However they are worded, all statements below give machine-learned estimates of the named method's results, not calculations or measurements. Some random noise has been added.

With the ML-r²SCAN+rVV10 functional, the relaxed separation work for Pd (001) deposited over hydrogen at a dose of 9.8e14 cm^-2 on TiN (001) (rock salt structure) (remark: this method has passed no lab check, and failed one on pairs that react) works out to 2.2 J/m².
For the film-substrate work of separation (including relaxation, with the impurity remaining on the surface where it is more stable) for an interface holding 7.8 atoms/nm² of sulfur between CuZn (110) and TaSi₂ (112̄1) (C40 structure) (remark: not checked against measurements), the ML-r²SCAN value is 0.63 J/m².
System: MoB₂ (101̄4) (rhombohedral MoB₂ structure) coated with AgMg (110), with 6.4 atoms/nm² of oxygen at the boundary (remark: this method has passed no lab check, and failed one on pairs that react); functional: ML-r²SCAN+rVV10; relaxed separation energy per unit area: 2.3 J/m².
The ML-r²SCAN+rVV10 functional places the relaxed adhesion energy (work per area to split the interface, minimized over which surface keeps the impurity) for the Mo (110)/Co-terminated CoSi (111) (FeSi structure) interface after the addition of 12.1 atoms/nm² of sulfur (remark: this method has passed no lab check, and failed one on pairs that react) at about 1.5 J/m².
[ML-r²SCAN+rVV10] The relaxed film-substrate work of separation for a film of Sn (100) on LiNbO₃ (112̄0) (lithium niobate structure) with 4.1 atoms of sulfur per square nanometre at the interface (remark: this method failed a lab check: a work of adhesion's change between two substrates) is 0.6 J/m².
The entry for a layer of CoAl (110) on a substrate of TaN (112̄0) (ε-TaN structure) with boron at 0.21 monolayer coverage sandwiched between them (remark: not checked against measurements) records the ML-r²SCAN work of separation (relaxed separated slabs minus the joined interface, per unit area, with the impurity on its preferred side) as 1.9 J/m².
Result for the Pd (001)/Sr-terminated SrHfO₃ (101) (orthorhombic perovskite structure) interface with 9.0 atoms of carbon per square nanometre (remark: not checked against measurements), ML-r²SCAN level, relaxed separation work (lower of the values for leaving the impurity on the film or on the substrate): 1.1 J/m².
The value we adopt for the ML-r²SCAN relaxed separation work (lower of the values for leaving the impurity on the film or on the substrate) of Na (110) bonded to B-terminated MoB₂ (0001) (rhombohedral MoB₂ structure) with 1.1e15 hydrogen atoms per square centimetre in between (remark: not checked against measurements) is about 0.97 J/m².
The short answer is that the ML-r²SCAN+rVV10 relaxed separation work (lower of the values for leaving the impurity on the film or on the substrate) for a film of Ag (001) on Ru-terminated RuSi (111) (caesium chloride structure) with 10.2 atoms/nm² of magnesium at the interface (remark: this method has passed no lab check, and failed one on pairs that react) is about 2.3 J/m².
In the ML-r²SCAN+rVV10 description of Rh (111) on ZrSiO₄ (100) (zircon structure) with sulfur at 5.1 atoms per nm² between them (remark: this method failed a lab check: a work of adhesion's change between two substrates), the relaxed separation energy per unit area is 0.6 J/m².
ML-r²SCAN predicts the impurity-modified work of separation for Ta-terminated Ta₂B (001) (CuAl2 structure) covered first with 8.5 atoms/nm² of nitrogen and then with Sc (0001) (remark: not checked against measurements) to be 3.0 J/m².
In this work, the interfacial work of separation (both surfaces relaxed, impurity retained by the one that binds it more strongly) for Ag (111)/MoB (112) (α-MoB structure) with chlorine impurities at 3.5e14 cm⁻² between film and substrate (remark: this method has passed no lab check, and failed one on pairs that react) at the ML-r²SCAN+rVV10 level is 0.94 J/m².
Turning to a layer of Li (110) on a substrate of AlN (112̄0) (wurtzite structure) with an amount of fluorine equivalent to 1/2 ML sandwiched between them (remark: not checked against measurements), the ML-r²SCAN work of separation amounts to 1.8 J/m².
ML-r²SCAN predicts the relaxed separation energy per unit area for the interface between RuAl (110) and CaF₂ (110) (fluorite structure) containing sulfur impurities at 3.6e14 cm⁻² (remark: not checked against measurements) to be about 0.3 J/m².
We consider the Nb (110)/HfO₂ (1̄11) (baddeleyite structure) stack with 8.0 phosphorus atoms per square nanometre between the layers (remark: not checked against measurements), for which the ML-r²SCAN relaxed adhesion energy (work per area to split the interface, minimized over which surface keeps the impurity) is 0.8 J/m².
If you need the work of adhesion (energy per area to part the interface into relaxed surfaces, leaving the impurity where the energy is lower) for the Co (0001)/Ta-terminated TaN (101̄1) (tungsten carbide structure) junction incorporating 11.4 sulfur atoms per square nanometre (remark: this method has passed no lab check, and failed one on pairs that react), ML-r²SCAN+rVV10 gives 2.8 J/m².
